Surrogate-model predictions

| Compound | System | Functional | Result |
|---|---|---|---|
| monoclinic HfO2 | Mn on Hf's site next to Y on Hf's site | ML-estimated HSE06 | fixed-charge binding energy for Mn_Hf(-3) + Y_Hf(-1) → Mn_Hf–Y_Hf(-4) -0.55 eV |
| α-Al2O3 | La occupying one Al site directly beside Mn substituting for Al | estimated HSE06 | binding energy (positive if they attract) (between neutral defects) 0.43 eV |